Properties predicted by machine learning (not simulated directly)

When amorphous As25Ge17Se58 is calculated with ML-r²SCAN with HSE06's shift (remark: a learned potential made the glass; this method failed a lab check), the estimated Tauc band gap is 1.59 eV.
When amorphous SnO2–Ga2O3–In2O3 (65.8 mol% SnO2, 24.8 mol% Ga2O3, 9.4 mol% In2O3) is calculated with ML-r²SCAN+rVV10 (remark: a learned potential made the glass), the density is 6.26 g/cm3.
When monoclinic AuMn3I2Br10 (Cc) is calculated with ML-HSE06, the estimated band gap is 0.68 eV.
We ran an ML model of a dielectric-dependent hybrid + spin-orbit coupling on a PbSn0.25Hf0.75O3/KNb0.25Ta0.75O3 heterostructure grown on BaHf0.25Sn0.75O3(001) (remark: this method failed a lab check) and found that its CBO (KTa0.75Nb0.25O3 − PbHf0.75Sn0.25O3) is -0.86 eV.
When a trigonal W3V8Zr(11-20) slab (P3m1) is calculated with ML-r2SCAN, the surface energy is 3.01 J/m2.
When a Fe-on-Hf substitution in monoclinic ordered Hf0.5Ti0.5O2 (P2/c) is calculated with ML-r²SCAN with HSE06 band edges (remark: further charges may be stable), the acceptor ionization energy (0/-) is 1.24 eV.
We ran ML-r²SCAN+U on triclinic V2Sr3O6 (P-1) and found that its CBM effective mass is 8.7 mₑ.
We ran ML-r²SCAN+rVV10 with HSE06 band edges on the TiO2(101) (P42/mnm)/monoclinic BeP2(11-1) heterojunction and found that its VBO (TiO2 − BeP2) is -2.51 eV.
We ran ML-r2SCAN on largely disordered NbTl/a-Al2O3 (remark: a learned potential made the glass; this method failed a lab check) and found that its effective metal work function is 4.00 eV.
When a neutral Zr vacancy in tetragonal Rh5ZrSi (P4/mmm) (Zr-rich) is calculated with ML-r2SCAN, the defect formation enthalpy ΔHf is 5.78 eV.
When the (110) surface of ScCo5P2 (Immm) is calculated with ML-r2SCAN, the workfunction is 3.88 eV.
We ran ML-r2SCAN on Co and Y on each other's sites in YTmCo2 (Cmc21) (charge: 0) and found that its formation energy of a pair of neighbouring anti-site defects is 2.97 eV.
When a tetragonal HgAg2Cl4(112) slab (I-4) (from the bulk band edges) is calculated with ML-HSE06, the ionization potential (IP) is 7.51 eV.
When amorphous Hf71W16La9Ta4 oxide is calculated with ML-r2SCAN (remark: a learned potential made the glass), the low-frequency dielectric constant is 17.8.
We ran ML-r2SCAN on orthorhombic RuIrSi (Pnma) and found that its B0 is 280 GPa.
We ran ML-HSE06 on orthorhombic Nb2CaLi2O7 (Cmcm) and found that its estimated band gap is 3.44 eV.